Learned estimates of DFT results:

With ML-r²SCAN+rVV10 with HSE06 band edges, we obtain for h-BN monolayer/Y(0001) (remark: this method failed a lab check) an electron injection barrier of 1.4 eV.
Calculations on arsenene monolayer/Pt3Sn(111) with ML-r²SCAN+rVV10 with HSE06 band edges (remark: this method failed a lab check) yield an electron injection barrier of 0.7 eV.
Calculations on InSe monolayer/HfN(100) with ML-r²SCAN+rVV10 with HSE06 band edges (remark: this method failed a lab check) yield an electron injection barrier of 0.4 eV.
With ML-r²SCAN+rVV10 with HSE06 band edges, we obtain for GeS monolayer/TaS2 (remark: this method failed a lab check) an electron injection barrier of 2.2 eV.